Surrogate-model predictions

When the nearest-neighbour configuration of Nb on the Ga sublattice and the Ag-on-Ga substitution in wurtzite GaN is calculated with ML-estimated HSE06, the binding energy of the neutral pair is 4.37 eV.

When a complex of substitutional Fe on the Al site and Fe occupying one Al site at nearest-neighbour separation in 2H-AlN is calculated with surrogate HSE06, the equilibrium binding energy at the valence band's top is -0.29 eV.

When a nearest-neighbor pair of interstitial nickel and a sodium atom at an interstitial site in silicon is calculated with ML-predicted HSE06, the binding energy (Fermi level at the valence band's top) is 0.06 eV.

We ran ML-HSE06 on the Nb_W substitutional defect next to Nb occupying one W site in bulk 2H-WS2 and found that its binding energy for all-neutral constituents is -0.63 eV.

When an extra H atom between lattice sites adjacent to Sn at a site normally held by Si in β-Si3N4 is calculated with ML-predicted HSE06, the binding energy evaluated at the valence band's top is 0.1 eV.

We ran ML-predicted HSE06 on a complex of N in place of one O atom and a Ni_i interstitial in monoclinic HfO2 [P21/c] and found that its binding energy associated with N_O(+1) + Ni_i(+2) → N_O–Ni_i(+3) is 0.44 eV.

We ran ML-predicted HSE06 on the Mg_Si-S_C complex in 4H-SiC [P63mc] and found that its binding energy of the 0 complex is 2.67 eV.

We ran ML-HSE06 on the Be_In-Sn_Ga complex in InGaZnO4 [P2/m] (an ordered alloy) and found that its equilibrium binding energy at the conduction band's bottom is 0.48 eV.

When one W atom in place of a host Ga atom as a nearest neighbour of Mo substituting for Ga in monoclinic Ga2O3 is calculated with ML-predicted HSE06, the binding energy with the Fermi level at the host's own trapped hole's level is -3.87 eV.

We ran estimated HSE06 on the nearest-neighbour pair of P on the Si sublattice and K at an interstitial site in SiGe, ordered as zinc blende (the real alloy is random) and found that its E_B (neutral) is 0.17 eV.

When one Sn atom in place of a host In atom with Mn occupying one In site as its nearest neighbour in bixbyite In2O3 is calculated with ML-HSE06, the binding energy of the pair in charge state +2 is -0.31 eV.

When Cd on Zn's site next to S on O's site in wurtzite ZnO is calculated with ML-predicted HSE06, the pair binding energy at total charge +1 is 0.19 eV.

We ran ML-HSE06 on Re on Cd's site next to a vacancy of Cd in zinc-blende CdTe and found that its binding energy (positive if they attract) (Re_Cd(+1) + v_Cd(-2) → Re_Cd–v_Cd(-1)) is 0.61 eV.

We ran ML-estimated HSE06 on Sn on the Ti sublattice in the first coordination shell of the V_O defect in tetragonal SrTiO3 and found that its energy lowering upon pairing, Sn_Ti(0) + v_O(+2) → Sn_Ti–v_O(+2) is -0.05 eV.

When a H atom at an interstitial site beside In at a Ge site in quartz-type GeO2 is calculated with estimated HSE06, the fixed-charge binding energy for In_Ge(-1) + H_i(+1) → In_Ge–H_i(0) is 1.25 eV.

When a complex of Ba at a Zr site and Cd at a Zr site in m-ZrO2 is calculated with ML-estimated HSE06, the Fermi-level-dependent binding energy at the host's own trapped hole's level is 0.66 eV.